Estimates, from a fitted model

# ML-estimated melting point [K]; ML-estimated Young's modulus E [GPa]; ML-estimated formation enthalpy [eV/atom]; ML-estimated linear coefficient of thermal expansion [ppm/°C]
La₂Co₃Au₅Br₂₇ 532 18 -0.76 25
RhB₂ 1771 300 -0.26 7.7
La₂N (space group R3̄m) 1746 90 -1.08 10
GaFeF6 1036 90 -2.77 18
Co₂O₃ (space group Im3̄m) 1763 260 -1.25 9
Ga₀.₈In₀.₂₂Se 1096 44 -0.75 10
ScMg₅ (space group P6/mmm) 996 61 -0.06 19
Li9SbS6 1123 48 -1.26 24
Sr₂Sb₂O₅ 1328 62 -2.31 13
K₀.₅Cs₀.₅Cl 924 22 -2.28 40
BrF 250 15 -0.58 46
VAg3S4 1043 27 -0.42 13
Ca3B2Se6 (space group R-3c) 1107 40 -1.26 14
AlCo₆O₅ 1606 170 -1.32 13
Ba₁.₂₂₄Mg₀.₅H₂.₄₄₇Cl 1047 57 -1.21 19
Ni₁₂Cu 1605 220 -0.03 13
Ag₁.₈₉Cs₀.₁Te 1074 35 -0.18 23
Ba₃Ca₂C₂N₆ 1432 62 -0.95 14
Sr₂MnB₂O₆ 1577 120 -2.94 13
Al₆CdS₁₀ 1443 74 -1.30 9
Na2CdTiS4 1055 35 -1.23 18
HoMn 1368 76 -0.07 14
Tm₂₆Al₉Ru₈ 1363 100 -0.51 12
Sr₂GeCl₈ 693 29 -2.05 24
TlP₃F₁₈ 321 18 -2.59 27
CsCd₅I₁₁ 719 18 -0.82 27
Er2Ga9Pt5 1415 140 -0.76 13
Cs₂CeI₆ (space group Fm3̄m) 911 14 -1.66 30
InAu 763 62 -0.25 17
Tl3YBr6 756 18 -1.40 29
C₀.₀₉B₂.₉₁Ir 1907 310 -0.16 5.7
La₂Be₂HfO₇ (space group P4̄2₁m) 2139 190 -3.60 9